ML estimates for real and hypothetical materials

ML-DD-RSH-CAM run on AcTa3O9 (space group C2/m), O vacancy (remark: further charges may be stable) finished: ε(+/0) − Ev = 4.84 eV
ML-hybrid DFT (HSE06) run on orthorhombic SrPdO₂ (space group Cmcm) finished: predicted energy band gap = 2.43 eV
ML-hybrid DFT (HSE06) run on glassy Se₀.₇₃Sb₀.₁₁Ge₀.₁₁Ga₀.₀₅ (remark: a learned potential made the glass) finished: predicted electronic band gap ignoring tail states = 1.98 eV
ML-DFT (r2SCAN) run on monoclinic CoPoPa₂O₈ (space group C2/m) finished: hole effective mass = 3.23 m0
ML-r2SCAN+U run on VTaO4 (space group C2/m), V and Ta on each other's sites, charge: 0 finished: swap energy ΔE_swap for two nearby atoms = 0.73 eV
ML-hybrid DFT (HSE06) run on orthorhombic Cu₂BaO₃ (space group Pmmn) finished: predicted energy band gap = 3.09 eV
ML-r2SCAN with HSE06 band edges run on cubic La₃Cu₃Sb₄ (space group I-43d), C dopant on a Sb site, in the growth that favours it most (remark: further charges may be stable) finished: ΔHf (EF = E_VBM + Eg/2) = 4.08 eV
ML-r2SCAN+rVV10 run on Sc2(SbO3)(SbO4)(TeO3) (space group P21/c) finished: shear elastic modulus = 62 GPa
ML-r2SCAN+rVV10 run on orthorhombic FrAuO₂(010) surface (space group Pmmm) finished: surface energy γ = 0.39 J m-2
ML-r2SCAN+U run on monoclinic CuCd₃O₄ (space group C2/c) finished: shear elastic modulus = 47.6 GPa
ML-r2SCAN+U run on orthorhombic FeTi₄Ge₂AsO₁₆ (space group Ibam) (remark: without LO-TO splitting) finished: highest Γ-point phonon frequency = 885 cm^-1
ML-HSE06 with spin–orbit coupling run on GaAs₁₋ₓSbₓ (x = 0.6875)/In₀.₃₁₂₅Al₀.₃₇₅Ga₀.₃₁₂₅As₀.₆₈₇₅Sb₀.₃₁₂₅ heterojunction grown on InP(001) (remark: this method failed a lab check) finished: conduction band step from GaAs₀.₃₁₂₅Sb₀.₆₈₇₅ to In₀.₃₁₂₅Al₀.₃₇₅Ga₀.₃₁₂₅As₀.₆₈₇₅Sb₀.₃₁₂₅ = -0.04 eV